I-42m Cu2CdSnTe4(101) on P63/mmc MoSe2(0001) / ML-r2SCAN+rVV10 (remark: this method failed a lab check) / ideal work of separation 0.23 J m⁻²